These calculated values have been blurred a little, so none is exact

Q: What does approximate HSE06 give for the first-neighbour pair formed by an empty As lattice site and Zn occupying one Ga site in cubic GaAs (remark: v_As can rearrange into a lower defect)?
A: The E_B (neutral) is 1.63 eV.

Task: estimate the approximate HSE06 result for La on Zr's site next to W on Hf's site in HfZrO4 (space group Pc) (an ordered alloy) (remark: some electrons of La_Zr–W_Hf(-5) may be the host's own; La_Zr–W_Hf(-5) may not be converged; some electrons of W_Hf(-4) may be the host's own).
Answer: complex binding energy, La_Zr(-1) + W_Hf(-4) → La_Zr–W_Hf(-5) -0.2 eV

Q: What does approximate HSE06 give for the nearest-neighbour configuration of the Y-on-Hf substitution and Nb occupying one Hf site in monoclinic HfO2 (space group P21/c)?
A: The energy gain upon Nb_Hf(+1) + Y_Hf(0) → Nb_Hf–Y_Hf(+1) is 0.1 eV.

Task: estimate the approximate r2SCAN result for Cl(i), q = -1 in zinc-blende ZnTe.
Answer: kinetic barrier to long-range diffusion (in all three dimensions) 1.07 eV